ML-r²SCAN gives TaNiCoCu [I-4m2, #119] a ρλ figure of merit along the worst transport axis of 17.4 ×10⁻¹⁶ Ω m².
ML-r²SCAN predicts that AlMg9Cu3 [C2/m] has a ρλ figure of merit along the worst transport axis of 16.7 ×10⁻¹⁶ Ω m².
ML-r²SCAN gives La3NiAl3Si2 [P-62m, #189] a ρλ figure of merit along the worst transport axis of 31.8 ×10⁻¹⁶ Ω m².
ML-r²SCAN predicts that Hf3CoSi2Al3 [P-62m, #189] has a ρλ figure of merit along the worst transport axis of 28.0 ×10⁻¹⁶ Ω m².
ML-r²SCAN gives HfAsS [P4/nmm, #129] a ρλ figure of merit along the worst transport axis of 102 ×10⁻¹⁶ Ω m².
ML-r²SCAN gives ZrRhCoSi [I-4m2, #119] a ρλ figure of merit along the worst transport axis of 55 ×10⁻¹⁶ Ω m².
ML-r²SCAN gives TbMn4Ga8 [I4/mmm, #139] a ρλ figure of merit along the worst transport axis of 26.9 ×10⁻¹⁶ Ω m².
ML-r²SCAN gives Al2CoNiB2 [C2/m, #12] a ρλ figure of merit along the worst transport axis of 27.9 ×10⁻¹⁶ Ω m².